These calculated values have been blurred a little, so none is exact.

For interstitial oxygen at the interface of GaAs grown on (001)-oriented germanium (1.55×10¹⁴ per cm²) (remark: a nearly equal site gives another shift), we find the approximate HSE06 segregation energy (from the interior of Ge) to be about -0.09 eV.
Approximate HSE06 predicts the segregation energy (from the interior of Si) for interstitial hydrogen at the interface of Si<sub>0.5</sub>Ge<sub>0.5</sub> grown on (110)-oriented silicon (1.19×10¹⁴ per cm²) (remark: the alloy is an ordered stand-in) to be 0.04 eV.
We consider interstitial copper at the interface of Si<sub>0.5</sub>Ge<sub>0.5</sub> grown on (110)-oriented silicon (1.19×10¹⁴ per cm²) (remark: the alloy is an ordered stand-in), for which the approximate HSE06 segregation energy (from the interior of Si0.5Ge0.5) is -0.1 eV.
Approximate HSE06 segregation energy (from the interior of Ge) for a substitutional Al impurity (Ge or Si site) at the Ge-on-Si(110) interface (1.59×10¹⁴ per cm²): 0.12 eV.
Going by approximate HSE06, the segregation energy (from the interior of GaN) for interstitial F at the Al<sub>0.25</sub>Ga<sub>0.75</sub>N/GaN(0001) interface (2.85×10¹⁴ per cm²) should be -0.13 eV.
The segregation energy (from the interior of GaAs) for Sc in place of Ga or In at the interface of In0.25Ga0.75As on GaAs(001) (1.56×10¹⁴ per cm²), according to approximate r2SCAN, is -0.3 eV.
For the segregation energy (from the interior of GaSb) of the InAs/GaSb(001) heterojunction with an interfacial Mn_Ga defect (1.33×10¹⁴ per cm²), approximate r2SCAN yields about -0.07 eV.
Q: What is the approximate HSE06 segregation energy (from the interior of GaAs) for Fe in place of Ga or In at the interface of In0.25Ga0.75As on GaAs(001) (1.56×10¹⁴ per cm²)? A: -0.07 eV.
Note on interstitial hydrogen at the interface of GaP grown on (001)-oriented silicon (1.69×10¹⁴ per cm²): segregation energy (from the interior of GaP) with approximate r2SCAN is about -0.4 eV.
Next is an interfacial Al_Ge or Al_Si defect in the Si<sub>0.5</sub>Ge<sub>0.5</sub>/Si(001) heterostructure (1.69×10¹⁴ per cm²) (remark: the alloy is an ordered stand-in), where approximate r2SCAN puts the segregation energy (from the interior of Si0.5Ge0.5) at about -0.02 eV.
The table lists the approximate r2SCAN segregation energy (from the interior of Si0.25Ge0.75) for the Ge/Si<sub>0.25</sub>Ge<sub>0.75</sub>(001) heterojunction with an interfacial Ge or Si atom replaced by Bi (1.59×10¹⁴ per cm²) (remark: the alloy is an ordered stand-in) as about 0.0 eV.
With the approximate HSE06 functional, the segregation energy (from the interior of Si) for Na as an interstitial at the interface of Si0.5Ge0.5 on Si(111) (1.95×10¹⁴ per cm²) (remark: the alloy is an ordered stand-in) works out to -0.3 eV.
As for Na_i at the Ge/Si(110) heterointerface (1.59×10¹⁴ per cm²), the segregation energy (from the interior of Ge) with approximate HSE06 comes out at 0.07 eV.
The approximate r2SCAN number for the segregation energy (from the interior of Al0.25Ga0.75As) of interstitial Cu at the Al<sub>0.25</sub>Ga<sub>0.75</sub>As/GaAs(001) interface (0.78×10¹⁴ per cm²) is about -0.03 eV.
Method: approximate r2SCAN; property: segregation energy (from the interior of Ge); structure: the Ge/Si<sub>0.25</sub>Ge<sub>0.75</sub>(001) heterojunction with an interfacial Ge or Si atom replaced by Ga (1.59×10¹⁴ per cm²) (remark: the alloy is an ordered stand-in); value: about -0.01 eV.
